Neural-network predictions (not calculations).

With ML-r2SCAN+rVV10 with HSE06 band edges, we obtain for cubic rubidium hexachlorotellurate (100) covered by cubic cobalt(II) oxide (100) a valence offset (film less substrate) of 1.31 eV.

With ML-r2SCAN+rVV10 with HSE06 band edges, we obtain for R-3c TeO3(11-20) on R-3 MnTiO3(0001) a valence offset (film less substrate) of -2.08 eV.

Calculations on cubic indium phosphide (111)B covered by cubic lithium chloride (100) with ML-r2SCAN+rVV10 with HSE06 band edges yield a valence offset (film less substrate) of -3.11 eV.

Calculations on tetragonal barium titanate (110) covered by β-SiB₃(100) with ML-r2SCAN+rVV10 with HSE06 band edges yield a valence offset (film less substrate) of 2.26 eV.

Calculations on tetragonal manganese dioxide (110) covered by silicon carbide (100) (F4̄3m) with ML-r2SCAN+rVV10 with HSE06 band edges yield a valence offset (film less substrate) of 0.31 eV.

With ML-r2SCAN+rVV10 with HSE06 band edges, we obtain for rocksaline MgMoN₂(0001) covered by orthorhombic ruthenium diantimonide (010) a valence offset (film less substrate) of -0.75 eV.

Calculations on trigonal silica(101̄0) covered by tetragonal CdZnTe₂(100) [zincblende (110)] with ML-r2SCAN+rVV10 with HSE06 band edges yield a valence offset (film less substrate) of 3.56 eV.

With ML-r2SCAN+rVV10 with HSE06 band edges, we obtain for Pm-3m BaSnO3(110) on F-43m ZnTe(110) a valence offset (film less substrate) of -2.75 eV.

Calculations on cubic silicon(100) covered by orthorhombic strontium hafnate (010) with ML-r2SCAN+rVV10 with HSE06 band edges yield a valence offset (film less substrate) of -3.64 eV.

Calculations on P42/mnm SnO2(110) on R-3m MgGeN2(01-12) with ML-r2SCAN+rVV10 with HSE06 band edges yield a valence offset (film less substrate) of -1.69 eV.

Calculations on cubic rubidium chloride (100) covered by orthorhombic LiC(011) with ML-r2SCAN+rVV10 with HSE06 band edges yield a valence offset (film less substrate) of 1.32 eV.

Calculations on cubic rubidium auride oxide (110) covered by orthorhombic strontium hafnate (001), lattice match 2 with ML-r2SCAN+rVV10 with HSE06 band edges yield a valence offset (film less substrate) of -2.60 eV.